Machine-learning estimates for possibly hypothetical materials

At the ML-HSE06 + spin-orbit coupling level, In₀.₁₂₅Ga₀.₈₇₅As₀.₁₂₅Sb₀.₈₇₅/InAlSb (12.5% In) on InAs₀.₉₃₇₅Sb₀.₀₆₂₅(110) (remark: this method failed a lab check) shows an electron barrier from In₀.₁₂₅Ga₀.₈₇₅As₀.₁₂₅Sb₀.₈₇₅ into In₀.₁₂₅Al₀.₈₇₅Sb of 0.6 eV. According to ML-HSE06 + spin-orbit coupling, InAlAs (68.75% In)/In₀.₅Ga₀.₅As₀.₂₅P₀.₃₁₂₅Sb₀.₄₃₇₅ on InAs(001) (remark: this method failed a lab check) has an electron barrier from In₀.₆₈₇₅Al₀.₃₁₂₅As into In₀.₅Ga₀.₅As₀.₂₅P₀.₃₁₂₅Sb₀.₄₃₇₅ of 0.1 eV. According to ML-HSE06 + spin-orbit coupling, InGaP (50% In)/AlAsSb (50% Sb) on InP(001) (remark: this method failed a lab check) has an electron barrier from In₀.₅Ga₀.₅P into AlAs₀.₅Sb₀.₅ of 0.4 eV. At the ML-HSE06 + spin-orbit coupling level, In0.375Ga0.625P/InP on GaAs0.1875P0.8125(001) (remark: this method failed a lab check) shows an electron barrier from In₀.₃₇₅Ga₀.₆₂₅P into InP of -0.5 eV. At the ML-HSE06 + spin-orbit coupling level, AlGaAs (12.5% Al)/In₀.₂₅Al₀.₅₆₂₅Ga₀.₁₈₇₅As₀.₇₅P₀.₂₅ on GaAs(001) (remark: this method failed a lab check) shows an electron barrier from Al₀.₁₂₅Ga₀.₈₇₅As into In₀.₂₅Al₀.₅₆₂₅Ga₀.₁₈₇₅As₀.₇₅P₀.₂₅ of 0.2 eV. According to ML-HSE06 + spin-orbit coupling, InAlSb (12.5% In)/CdSe on InAs(110) (remark: this method failed a lab check) has an electron barrier from In₀.₁₂₅Al₀.₈₇₅Sb into CdSe of -1.2 eV. At the ML-HSE06 + spin-orbit coupling level, Ge0.90625Sn0.09375/Cd0.375Mg0.625S on GaAs(110) (remark: this method failed a lab check) shows an electron barrier from Ge₀.₉₀₆₂₅Sn₀.₀₉₃₇₅ into Cd₀.₃₇₅Mg₀.₆₂₅S of 0.2 eV. At the ML-HSE06 + spin-orbit coupling level, Zn0.1875Mg0.8125S/Al0.9375Ga0.0625As on GaAs(110) (remark: this method failed a lab check) shows an electron barrier from Zn₀.₁₈₇₅Mg₀.₈₁₂₅S into Al₀.₉₃₇₅Ga₀.₀₆₂₅As of -0.1 eV.